a-Ge-Ba-O-N (cation ratio Ge:Ba = 71:29, N/(N+O) = 0.35)
functional: ML-r²SCAN
remark: a learned potential made the glass
form. energy: -1.77 eV per atom

a-Ga–Ge–As–Te–Se (12 at.% Ga, 12 at.% Ge, 22 at.% As, 48 at.% Te and 6 at.% Se)
functional: ML-r2SCAN+D3
remark: a learned potential made the glass
form. energy: -0.03 eV per atom

a-Ga–Ge–Sb–S (41 at.% Ga, 25 at.% Ge, 20 at.% Sb and 14 at.% S)
functional: ML-r2SCAN+D3
remark: a learned potential made the glass
form. energy: -0.21 eV per atom

a-Ga–Sb–S (9 at.% Ga, 16 at.% Sb and 75 at.% S)
functional: ML-r2SCAN+D3
remark: a learned potential made the glass
form. energy: -0.16 eV per atom

amorphous Ge21Ga8As71
functional: ML-r2SCAN+D3
remark: a learned potential made the glass
form. energy: -0.13 eV per atom

a-AlTaSiOx (Al:Ta:Si = 49:32:19)
functional: ML-r²SCAN
remark: a learned potential made the glass
form. energy: -3.01 eV per atom

a-AlSiMgOx (Al:Si:Mg = 47:45:8)
functional: ML-r²SCAN
remark: a learned potential made the glass
form. energy: -3.00 eV per atom

Ga–Ge–As metallic glass (82 at.% Ga, 8 at.% Ge and 10 at.% As)
functional: ML-r2SCAN+D3
remark: a learned potential made the glass
form. energy: -0.48 eV per atom

a-Ge–Te–Se (21 at.% Ge, 15 at.% Te and 64 at.% Se)
functional: ML-r2SCAN+D3
remark: a learned potential made the glass
form. energy: -0.09 eV per atom

a-Si–Sb–Se (31 at.% Si, 16 at.% Sb and 53 at.% Se)
functional: ML-r2SCAN+D3
remark: a learned potential made the glass
form. energy: -0.23 eV per atom

a-Ge–Sb–Te–S (14 at.% Ge, 8 at.% Sb, 34 at.% Te and 44 at.% S)
functional: ML-r2SCAN+D3
remark: a learned potential made the glass
form. energy: -0.11 eV per atom

a-Ge–Te–Se (65 at.% Ge, 9 at.% Te and 26 at.% Se)
functional: ML-r2SCAN+D3
remark: a learned potential made the glass
form. energy: -0.02 eV per atom